# A fitted model's guesses for real and hypothetical materials

Co2Zn (116) (I41/amd); ML-r²SCAN; work function 4.7 eV
La3MgGa2 (111) (P4/mmm); ML-r²SCAN; work function 3.1 eV